To the reader: each result here is what a machine-learned model estimates the named functional would give, not a calculation or measurement. Some random noise has been added.

For the association energy (isolated defects minus complex) for neutral pair from neutral constituents of substitutional Cr on the Zr site adjacent to substitutional Sn on the Si site in ZrSiO₄ (No. 141), ML-HSE06 hybrid DFT yields 1.1 eV.
In ML-HSE06 hybrid DFT, the binding energy (positive if they attract) (between neutral defects) associated with the chlorine–vacancy complex (Cl_i–V_Ga) in CuAu-type InGaAs2 (an ordered alloy) is 1.8 eV.
Density functional theory with ML-HSE06 hybrid DFT puts the pairing energy (neutral pair from neutral constituents, positive means attraction) for a B interstitial defect adjacent to an In substitutional on Sn in α-tin monoxide (P4/nmm) at 1.4 eV.
We consider the Mn_i–Cr_i center in anatase titanium(IV) oxide (I41/amd), for which the ML-HSE06 hybrid DFT complex binding energy (neutral defects, energy released on pairing) is 0.88 eV.
The value we adopt for the ML-HSE06 hybrid DFT binding energy (neutral defects, isolated defects minus complex) of the Bi-F pair (Bi$_{O}$–F$_{O}$) in ZrSiO$_4$ (I4$_1$/amd, No. 141) is 2.4 eV.
Estimated association energy for neutral defects (isolated defects minus complex) for the Mn_i–O_i complex in gallium(III) nitride (GaN) (ML-HSE06 hybrid DFT): about 2.76 eV.
ML-HSE06 hybrid DFT puts the pair binding energy (> 0 is attractive) for neutral defects for a pair made of interstitial Cl and interstitial Mn in zincblende ZnTe at about 1.9 eV.
